monolayer SnSe2 on Mo(110); ML-r²SCAN+rVV10; work of separation without relaxation 6.36 J m-2
monolayer GaS contacted by Cu₃Au (111); ML-r²SCAN+rVV10; work of separation without relaxation 0.50 J m-2
BaPbTeO₆ (P312), antisite lead on the tellurium sublattice; ML-r²SCAN with HSE06 band edges (remark: further charges may be stable); acceptor level (0/1-) above Ev 1.57 eV
Ce₃Ta₁₂SiN₇ (I4/mcm); ML-DFT-r2SCAN; predicted bandgap energy 0.00 eV
La₃InGaRh (I4₁/amd); ML-DFT-r2SCAN; G 20.3 GPa
Cu₂AuSeS₂ (Cc); ML-DFT-HSE06; predicted bandgap energy 0.00 eV
La0.5Bi0.5Sc0.5Y0.5O3/Sr0.5Pb0.5SnO3 on PbZrO3(001); an ML model of a dielectric-dependent hybrid + spin-orbit coupling (remark: this method failed a lab check); VBO (La₀.₅Bi₀.₅Sc₀.₅Y₀.₅O₃ − Sr₀.₅Pb₀.₅SnO₃) 0.33 eV
cubic CoAl (110)/rhombohedral InSe (0001); ML-r²SCAN+rVV10 (remark: this method failed a lab check); work of separation (WoS) 0.70 J m-2
amorphous SnGeTe (atomic ratio Sn:Ge:Te = 15:27:58); ML-DFT-r2SCAN (remark: a learned potential made the glass); static relative permittivity 35.9
KYVCl₆ (P3̄1c); ML-DFT-HSE06; predicted bandgap energy 4.20 eV
Fr2Bi2As3PS14 (P-1); ML-r²SCAN+rVV10; G 8.8 GPa
Ti4V4Re2O25 (P-1); ML-r²SCAN and HSE06; εs 26.0